A fitted model's guesses for materials that may not exist:

cubic YNiSb (110)/cubic Ge (111) interface, coincidence cell 2 / ML-r2SCAN+rVV10 with HSE06 band edges / VBO (film relative to the substrate) -0.13 eV
P-4m2 Si3Ge(112) [diamond structure (110)] on Fm-3m PbS(100) / ML-r2SCAN+rVV10 with HSE06 band edges / VBO (film relative to the substrate) 0.13 eV
Pnma LaInO3(100) on P-4m2 Ga2AsP(100) [zincblende (110)] / ML-r2SCAN+rVV10 with HSE06 band edges / VBO (film relative to the substrate) -2.70 eV
Imma Ca3GeO(110) on P-3m1 SrMg2As2(0001) / ML-r2SCAN+rVV10 with HSE06 band edges / VBO (film relative to the substrate) 1.62 eV
P63mc InN(10-10) on R3m InSe(0001) / ML-r2SCAN+rVV10 with HSE06 band edges / VBO (film relative to the substrate) 0.05 eV
hexagonal BaAgP (101̄2)/tetragonal Ba₄As₂O (001) interface / ML-r2SCAN+rVV10 with HSE06 band edges / VBO (film relative to the substrate) 0.78 eV
cubic RbF (100)/tetragonal Sr₄P₂O (001) interface / ML-r2SCAN+rVV10 with HSE06 band edges / VBO (film relative to the substrate) -5.70 eV
cubic RbBr (100)/tetragonal InGaP₂ (112) [zincblende (110)] interface / ML-r2SCAN+rVV10 with HSE06 band edges / VBO (film relative to the substrate) -2.03 eV
monoclinic As₂Te₃ (100)/trigonal AgScSe₂ (0001) interface, coincidence cell 2 / ML-r2SCAN+rVV10 with HSE06 band edges / VBO (film relative to the substrate) -0.63 eV
trigonal HfSe₂ (0001)/GaSe (0001) (P6₃/mmc) interface / ML-r2SCAN+rVV10 with HSE06 band edges / VBO (film relative to the substrate) -0.37 eV
F-43m ZnS(110) on Pnma SrV2O6(100) / ML-r2SCAN+rVV10 with HSE06 band edges / VBO (film relative to the substrate) 3.38 eV
cubic NaCl (100)/tetragonal HfSiO₄ (110) interface / ML-r2SCAN+rVV10 with HSE06 band edges / VBO (film relative to the substrate) 0.98 eV